Estimates for ideal, clean interfaces

{"formula": "Ba3Nb2O8(0001) [R-3m] covered by LaPd3(110) [Pm-3m]", "xc": "surrogate r²SCAN+rVV10", "remark": "this method failed a lab check: work of separation", "work per unit area to separate the interface into two free surfaces [J/m^2]": 1.01}
{"formula": "AlInP2(001) [P-4m2] [zincblende (100)] covered by SrHCl(001) [P4/nmm]", "xc": "surrogate r²SCAN+rVV10", "work per unit area to separate the interface into two free surfaces [J/m^2]": 0.52}
{"formula": "MgO2H2(0001) [P-3m1] covered by Bi2Se3(0001) [R-3m]", "xc": "surrogate r²SCAN+rVV10", "work per unit area to separate the interface into two free surfaces [J/m^2]": 0.24}
{"formula": "Na(110) coating on rhombohedral trifluoride-type AlF3(01−12)", "xc": "surrogate r²SCAN+rVV10", "remark": "this method failed a lab check: a work of adhesion's change between two substrates", "reversible work per unit area to separate the interface into two free surfaces [J/m^2]": 0.73}
{"formula": "TaN(100) [Fm-3m] covered by NbIr(110) [P4/mmm]", "xc": "surrogate r²SCAN+rVV10", "work per unit area to separate the interface into two free surfaces [J/m^2]": 3.67}
{"formula": "Zr(0001) [P63/mmc] covered by V3B4(001) [Immm]", "xc": "surrogate r²SCAN+rVV10", "work per unit area to separate the interface into two free surfaces [J/m^2]": 4.95}
{"formula": "Fd-3m ZnGa2O4(100) on P-4m2 AlInAs2(001) [zincblende (100)]", "xc": "surrogate r²SCAN+rVV10", "work per unit area to separate the interface into two free surfaces [J/m^2]": 1.54}
{"formula": "PbI2(0001) [P63mc] covered by RuO2(100) [P42/mnm]", "xc": "surrogate r²SCAN+rVV10", "remark": "this method failed a lab check: work of separation", "work per unit area to separate the interface into two free surfaces [J/m^2]": 0.26}
{"formula": "MgPd(100) [Pm-3m] covered by Ti3O(0001) [P-31c]", "xc": "surrogate r²SCAN+rVV10", "work per unit area to separate the interface into two free surfaces [J/m^2]": 4.29}
{"formula": "InSb(111)A [F-43m] covered by W(111) [Im-3m]", "xc": "surrogate r²SCAN+rVV10", "remark": "this method failed a lab check: work of separation", "work per unit area to separate the interface into two free surfaces [J/m^2]": 2.87}
{"formula": "RbF(100) [Fm-3m] covered by PtCoO2(0001) [R-3m]", "xc": "surrogate r²SCAN+rVV10", "remark": "this method failed a lab check: work of separation", "work per unit area to separate the interface into two free surfaces [J/m^2]": 0.83}
{"formula": "TiRe(111) [Pm-3m] covered by Ag3Sn(100) [Pmmn]", "xc": "surrogate r²SCAN+rVV10", "work per unit area to separate the interface into two free surfaces [J/m^2]": 3.24}